Predictions of a model fitted to DFT.

ML h-BN/Ni(100) by ML-r2SCAN+rVV10 => work per unit area to rigidly separate the interface 0.8 J/m²
monolayer GaS on Pd(111) by ML-r2SCAN+rVV10 => work per unit area to rigidly separate the interface 1.2 J/m²
ML SnO/Mg(0001) by ML-r2SCAN+rVV10 => work per unit area to rigidly separate the interface 0.3 J/m²
ML PdSe2/NiSi2(110) by ML-r2SCAN+rVV10 => work per unit area to rigidly separate the interface 1.5 J/m²
ML TiS3/NiSi2(111) by ML-r2SCAN+rVV10 => work per unit area to rigidly separate the interface 0.6 J/m²
ML PdSe2/Os(0001) by ML-r2SCAN+rVV10 => work per unit area to rigidly separate the interface 3.6 J/m²
monolayer ZrSe3 on Zn(0001) by ML-r2SCAN+rVV10 => work per unit area to rigidly separate the interface 0.7 J/m²
ML h-BN/As(01-12) by ML-r2SCAN+rVV10 => work per unit area to rigidly separate the interface 0.3 J/m²
ML SnSe/HfSiS by ML-r2SCAN+rVV10 => work per unit area to rigidly separate the interface 0.4 J/m²
ML MoSSe (Se side down)/Mo(111) by ML-r2SCAN+rVV10 => work per unit area to rigidly separate the interface 1.6 J/m²
ML Bi2Se3/Ti3C2Cl2 by ML-r2SCAN+rVV10 => work per unit area to rigidly separate the interface 0.2 J/m²
ML MoSSe (S side down)/Pb(111) by ML-r2SCAN+rVV10 => work per unit area to rigidly separate the interface 0.5 J/m²
ML ZrSe2/As(0001) by ML-r2SCAN+rVV10 => work per unit area to rigidly separate the interface 0.3 J/m²
ML PtTe2/Sb(0001) by ML-r2SCAN+rVV10 => work per unit area to rigidly separate the interface 0.3 J/m²
ML PtTe2/Cd(10-10) by ML-r2SCAN+rVV10 => work per unit area to rigidly separate the interface 0.5 J/m²
monolayer SnO on Ir(110) by ML-r2SCAN+rVV10 => work per unit area to rigidly separate the interface 3.0 J/m²